Machine-learning estimates, not calculations

rock-salt lithium hydride (100) on a cubic silicon(111) substrate by estimated r²SCAN+rVV10 => ideal work of separation 1 J/m^2
Fm-3m Mg2Sn(111) on I4/mmm SrO2(001) by estimated r²SCAN+rVV10 => ideal work of separation 1.3 J/m^2